All results below come from a machine-learned surrogate that estimates what the named method would give; none is a calculation or measurement. Some random noise has been added.

Note that the ML-predicted r2SCAN segregation energy (energy change on moving the dopant from inside the semiconductor to its most stable interface site) for the ErSi/Si(110) heterointerface hosting substitutional Ga on the Si site (remark: an idealized interface) is -0.4 eV.
ML-predicted r2SCAN dopant segregation energy for the Au_i defect at an interface site in the Yb3Ge5/Si(111) stack (remark: an idealized interface): -1.9 eV.
In ML-predicted r2SCAN, the work of separation after relaxation associated with W(110) on B-ended CuAl2-type Mo2B(001) with a sheet density of 1.3e15 Mn atoms per cm² where the two meet (remark: not checked against measurements) is 5.5 J/m2.
The ML-predicted HSE06 result for the neutral-pair binding energy of Ta substituting for Si with interstitial B as its nearest neighbour in SiGe, ordered as zinc blende (the real alloy is random) is 1.7 eV.
System: Ir(111) on Ti-ended Ti5Si3(10-11) (Mn5Si3 structure) with an amount of Cl equivalent to 3/4 ML between them (remark: this method has passed no lab check, and failed one on pairs that react); functional: ML-predicted r2SCAN+rVV10; interfacial work of separation (both surfaces relaxed, impurity retained by the one that binds it more strongly): 0.7 J/m2.
Within the ML-predicted HSE06 approximation, the defect binding energy (pair and separate parts all uncharged, positive means bound) for a complex of a vacant La site and Sc on the La sublattice at nearest-neighbour separation in rhombohedral LaAlO3 takes the value 0.0 eV.
System: Tl(0001) on Mo2C(110) (ζ-Fe2N structure) with H impurities at 1.3e15 cm⁻² between them (remark: not checked against measurements); functional: ML-predicted r2SCAN; relaxed separation energy per unit area: 0.7 J/m².
The incremental binding energy (separate cluster and interstitial minus the combined complex, all neutral) for the complex formed when interstitial Pt joins a cluster of three Se substituted next to a vacancy in silicon, according to ML-predicted HSE06, is about 1.17 eV.
Within the ML-predicted HSE06 approximation, the binding energy (separated minus paired, all defects neutral) for interstitial Ru next to the Mg-on-Si substitution in silicon takes the value 2.3 eV.
According to ML-predicted HSE06, the defect-pair binding energy (all species neutral, positive for attraction) for the Nb-on-Mo substitution as a nearest neighbour of the Ni-on-Mo substitution in monolayer MoS2 equals about 0.6 eV.
ML-predicted r2SCAN interfacial segregation energy (energy at the preferred interface site, taking the semiconductor interior as zero) for an extra Na atom between lattice sites in the interfacial region of Zr5Si3/Si(111) (remark: an idealized interface): about -0.8 eV.
The ML-predicted HSE06 functional places the pair stabilization energy (energy saved by combining two neutral defects into a neutral complex) for one Cu atom in an interstitial position with N occupying one C site as its nearest neighbour in 4H-SiC at about 0.8 eV.
Evaluating the interstitial trapping energy (energy before capture minus energy after, neutral charge states throughout) for the defect in silicon made by adding one W atom in an interstitial position to a cluster of two B substituted next to a vacancy with ML-predicted HSE06 gives 3.92 eV.
ML-predicted HSE06 | the Ga-on-Sn substitution directly beside substitutional Bi on the O site in rutile SnO2 (remark: all defects neutral) | pairwise binding energy | 3.1 eV
For the Te2V cluster in silicon after capturing Sc at an interstitial site, the trapping energy (energy released when the neutral cluster binds one more neutral interstitial) expected from ML-predicted HSE06 is 1.8 eV.
Next is the Ba_Al substitutional defect next to one Na atom in place of a host Al atom in rhombohedral LaAlO3, where ML-predicted HSE06 puts the binding energy (drop in energy from two distant neutral defects to one neutral pair) at -0.7 eV.
The ML-predicted HSE06 data give the pair binding energy (neutral charge states, negative if unbound) for the O interstitial next to one Mo atom in an interstitial position in germanium as 0.61 eV.
